Output of a DFT surrogate for possibly hypothetical materials (not first-principles results).

| Crystal | Space group | Method | Remark | Result |
|---|---|---|---|---|
| KNbO₃/BiLuO₃ heterostructure (substrate: GdScO₃(001)) | - | an ML model of a dielectric-dependent hybrid + spin-orbit coupling | this method failed a lab check | valence band offset ΔE_v (positive if lower in the second layer) -1.03 eV |
| cubic CdTe (111)A deposited on cubic SrPd₂ (100) | - | ML-r2SCAN+rVV10 | this method failed a lab check | work of separation per unit area 1.69 J/m^2 |
| Ag1 K1 O7 S2 | P1 | ML-r2SCAN+rVV10 | - | E_form -1.49 eV atom⁻¹ |
| β-Al₀.₅Ga₁.₅O₃/β-LuGaO₃ heterostructure (substrate: β-AlGaO₃(2̄01)) | - | an ML model of a dielectric-dependent hybrid + spin-orbit coupling | this method failed a lab check | valence band offset ΔE_v (positive if lower in the second layer) -0.35 eV |